Surrogate-model predictions

Pm-3m Ti3AlC(110) on Fm-3m PbSe(100) was studied in ML-estimated r2SCAN+rVV10 (remark: this method failed a lab check: work of separation), where its work of separation equals 2.9 J/m².
P63/mmc Tm(10-11) on Pm-3m LuMg(110) was studied in ML-estimated r2SCAN+rVV10, where its work of separation equals 2.1 J/m².